Machine-learned estimates follow: all values approximate what the named method would give, and none is a calculation or measurement. Some random noise has been added.

Estimated relaxed separation work (lower of the values for leaving the impurity on the film or on the substrate) for a film of Sb(0001) on TiO2(110) (rutile structure) with O at 7.3 atoms per nm² at the interface (remark: this method failed a lab check: a work of adhesion's change between two substrates) (surrogate r2SCAN+rVV10): 1.27 J/m².
Note on Tl(0001) in contact with B-ended TaB2(0001) (aluminium diboride structure) across an interface containing N at 5.4 atoms per nm² (remark: this method has passed no lab check, and failed one on pairs that react): relaxed work of separation with surrogate r2SCAN+rVV10 is 1.4 J/m2.
Result for a layer of NiAl(110) on a substrate of NiSi(111) (MnP structure) with N at an areal density of 7.9 nm^-2 sandwiched between them (remark: this method has passed no lab check, and failed one on pairs that react), surrogate r2SCAN+rVV10 level, film-substrate work of separation (including relaxation, with the impurity remaining on the surface where it is more stable): 2.3 J/m².
The entry for the Al(111)-on-Zr-ended aluminium diboride-type ZrB2(0001) interface carrying C at a coverage of 0.11 ML (remark: not checked against measurements) records the surrogate r2SCAN relaxed interfacial work of separation as about 3.2 J/m².
If surrogate r2SCAN+rVV10 is used for a layer of Co(0001) on a substrate of quartz-type SiO2(0001) with 3.2 atoms of F per square nanometre sandwiched between them (remark: this method failed a lab check: a work of adhesion's change between two substrates), the resulting work of separation after relaxation is 0.3 J/m².
Evaluating the relaxed film-substrate work of separation for the interface between Ru(0001) and B-ended aluminium diboride-type ScB2(11-21) containing B at 0.15 monolayer coverage (remark: not checked against measurements) with surrogate r2SCAN gives about 4.60 J/m².
The relaxed work of separation (impurity left on the energetically preferred surface) that surrogate r2SCAN assigns to Zn(0001) on orthorhombic perovskite-type LaScO3(100) with S at a coverage of 0.41 ML between them (remark: not checked against measurements) is about 0.72 J/m².
Surrogate r2SCAN work of separation (relaxed, with the impurity staying on whichever surface gives the lower energy) for Ag(111)/Ti-ended 211 MAX-type Ti2AlC(0001) with 4.7e14 O atoms per square centimetre between film and substrate (remark: not checked against measurements): 1.4 J/m².
